Within ML-DD-RSH-CAM, a C dopant on a N site (C_N) in N5 P3 (C2/c) (remark: further charges may be stable) is found to have a (0/1−) CTL above the VBM of 2.2 eV.

A Cl dopant on an O site (Cl_O) in Ag3 K2 O3 Rb1 (I4/mmm) was studied in ML-r2SCAN+rVV10 with HSE06 band edges (remark: further charges may be stable), where its (0/1−) CTL above the VBM equals 2.2 eV.

Interstitial Ag (Ag_i) in Ag1 Al1 Te2 (Pmc2_1) was studied in ML-r2SCAN+rVV10 with HSE06 band edges (remark: further charges may be stable), where its (0/1−) CTL above the VBM equals 1.3 eV.

A Zn dopant on a Ga site (Zn_Ga) in Cl1 Ga1 Se1 (Pnnm) was studied in ML-HSE06 hybrid DFT (remark: further charges may be stable), where its (0/1−) CTL above the VBM equals 0.9 eV.

An Al dopant on a Ge site (Al_Ge) in As4 Ge1 Mg2 Sn1 (I-4) was studied in ML-r2SCAN+rVV10 with HSE06 band edges (remark: further charges may be stable), where its (0/1−) CTL above the VBM equals 0.0 eV.

A Ni dopant on a Zr site (Ni_Zr) in As2 Ba1 O8 Zr1 (C2/m) was studied in ML-DD-RSH-CAM (remark: further charges may be stable), where its (0/1−) CTL above the VBM equals 2.7 eV.

A Be dopant on a B site (Be_B) in B1 Mg3 N3 (P6_3/mmc) was studied in ML-HSE06 hybrid DFT (remark: further charges may be stable), where its (0/1−) CTL above the VBM equals 0.5 eV.

Within ML-r2SCAN+rVV10 with HSE06 band edges, a Sn dopant on a Bi site (Sn_Bi) in Bi2 Ca2 Se5 (P-3m1) (remark: further charges may be stable) is found to have a (0/1−) CTL above the VBM of 0.6 eV.

Within ML-r2SCAN with HSE06 band edges, a N dopant on an O site (N_O) in H2 O3 P1 Rb1 (P2_1/c) (remark: further charges may be stable) is found to have a (0/1−) CTL above the VBM of 3.3 eV.

An Al dopant on a Hf site (Al_Hf) in Hf1 Mo2 O10 W1 (P2_13) was studied in ML-HSE06 hybrid DFT (remark: further charges may be stable), where its (0/1−) CTL above the VBM equals 1.0 eV.

Within ML-HSE06 hybrid DFT, a Pt-site vacancy (V_Pt) in P2 Pt1 (P2_1/c) (remark: further charges may be stable) is found to have a (0/1−) CTL above the VBM of 0.5 eV.

Within ML-r2SCAN+rVV10 with HSE06 band edges, a F dopant on a S site (F_S) in C30H28S2 (P-1) (remark: further charges may be stable) is found to have a (0/1−) CTL above the VBM of 2.9 eV.

Within ML-HSE06 hybrid DFT, an Ag-site vacancy (V_Ag) in Ag1 Ba2 Ga1 Te4 (I-42m) (remark: further charges may be stable) is found to have a (0/1−) CTL above the VBM of 0.0 eV.

Si on V's site in SrTbV3O8 (P2/c) was studied in ML-DD-RSH-CAM (remark: further charges may be stable; 4f levels left out), where its (0/1−) CTL above the VBM equals 2.2 eV.

A Bi-site vacancy (V_Bi) in Bi1 Se6 Si2 (P-1) was studied in ML-HSE06 hybrid DFT (remark: further charges may be stable), where its (0/1−) CTL above the VBM equals 0.6 eV.

Within ML-r2SCAN with HSE06 band edges, a N dopant on an O site (N_O) in Cd2 H2 O6 S1 (C2/c) (remark: further charges may be stable) is found to have a (0/1−) CTL above the VBM of 2.4 eV.